Y5InGa2 [Pmmn] | ML-DFT (r2SCAN) | Debye temperature: 284 K
hexagonal YIn3 [P63/mmc] | ML-DFT (r2SCAN) | Debye temperature: 211 K